Surrogate-model predictions

Within ML-hybrid DFT (HSE06), a complex of an O-on-Zr antisite and a substitutional Al impurity at the Zr site in m-ZrO$_{2}$ is found to have a complex binding energy for neutral defects (positive = bound) of 1.42 eV.

Within ML-hybrid DFT (HSE06), Pd interstitial migration in ordered zinc-blende InGaAs$_{2}$ in P$\bar{4}$m2, No. 115 (q=+2) is found to have a migration barrier of 0.53 eV.

Within ML-hybrid DFT (HSE06), C on La's site next to a vacancy of O in hexagonal La2O3 in P-3m1 (remark: shallow levels aren't counted) is found to have a (-4/-5) level relative to the valence band maximum of 4.87 eV.

Mn interstitial migration in rutile GeO$_{2}$ in P4$_{2}$/mnm, No. 136 (q=0) was studied in ML-predicted hybrid DFT (HSE06), where its migration barrier equals 0.36 eV.

Within ML-predicted hybrid DFT (HSE06), a complex of a substitutional Zn impurity at the In site and a substitutional Sr impurity at the In site in bixbyite In$_{2}$O$_{3}$ in Ia$\bar{3}$, No. 206 (remark: shallow levels aren't counted) is found to have a (0/-1) level's depth below the conduction band minimum of 1.34 eV.

A complex of Cl in an interstitial position and a substitutional Mn impurity at the Mg site in rock-salt MgO was studied in ML-estimated hybrid DFT (HSE06), where its complex binding energy for neutral defects (positive = bound) equals 0.84 eV.

Within ML-estimated hybrid DFT (HSE06), a complex of Co in an interstitial position and C in an interstitial position in sinoite (Si$_{2}$N$_{2}$O) (remark: shallow levels aren't counted) is found to have a (+2/+1) level's depth below the conduction band minimum of 5.47 eV.

Within ML-estimated hybrid DFT (HSE06), a complex of Mn in an interstitial position and Be in an interstitial position in diamond (C) (remark: shallow levels aren't counted) is found to have a (0/-1) level relative to the valence band maximum of 5.17 eV.

Within ML-estimated hybrid DFT (HSE06), F on O's site next to interstitial Cu in monoclinic HfO2 in P21/c (remark: shallow levels aren't counted) is found to have a (+2/0) level relative to the valence band maximum of 4.49 eV.

Within estimated hybrid DFT (HSE06), F on As's site next to Mo on Ga's site in zinc-blende GaAs in F-43m is found to have a complex binding energy for neutral defects (positive = bound) of 1.09 eV.

Be migration by the interstitial mechanism in ZnTe in F-43m (zinc-blende, charge +2) was studied in estimated DFT (r2SCAN), where its migration barrier equals 0.51 eV.

A complex of a Zn self-interstitial and a substitutional In impurity at the Zn site in wurtzite ZnO in P6$_{3}$mc, No. 186 was studied in ML-predicted hybrid DFT (HSE06) (remark: shallow levels aren't counted), where its (+3/+1) level relative to the valence band maximum equals 2.22 eV.